## Ta$_{5}$CN$_{4}$ (P6$_{3}$/mmc)
ML-r²SCAN results
E$_{coh}$: 7.8 eV atom⁻¹

## Ag2AlBO4 (Pca21)
ML-r²SCAN results
E$_{coh}$: 5.2 eV atom⁻¹

## TaEu$_{5}$N$_{4}$F$_{2}$ (Amm2)
ML-r²SCAN results
E$_{coh}$: 5.3 eV atom⁻¹

## Au$_{3}$IrPd$_{2}$La$_{3}$ (P-62m)
ML-r²SCAN results
E$_{coh}$: 5.0 eV atom⁻¹

## V$_{6}$NbTe$_{2}$ (I4mm)
ML-r²SCAN results
E$_{coh}$: 4.5 eV atom⁻¹

## C$_{14}$H$_{8}$CuAs$_{4}$S$_{2}$ (C2/c)
ML-r2SCAN+rVV10 results
E$_{coh}$: 5.0 eV atom⁻¹

## Bi$_{3}$PdMgK (P2$_{1}$/m)
ML-r2SCAN+rVV10 results
E$_{coh}$: 2.8 eV atom⁻¹

## Sn$_{3}$Ni$_{4}$Sr$_{2}$Sb (P-4m2)
ML-r²SCAN results
E$_{coh}$: 3.9 eV atom⁻¹

## Ce$_{9}$H$_{20}$Br$_{5}$N (I-4)
ML-r2SCAN+rVV10 results
E$_{coh}$: 3.8 eV atom⁻¹

## Rh$_{5}$Ru$_{3}$Ni$_{4}$CoZr (R-3m)
ML-r²SCAN results
E$_{coh}$: 5.5 eV atom⁻¹

## Cu$_{9}$Zn$_{3}$Sr$_{4}$Ba$_{8}$ (P6/mmm)
ML-r²SCAN results
E$_{coh}$: 2.6 eV atom⁻¹

## Ce$_{2}$NaRb$_{3}$Se$_{6}$ (C2/m)
ML-r2SCAN+rVV10 results
E$_{coh}$: 4.1 eV atom⁻¹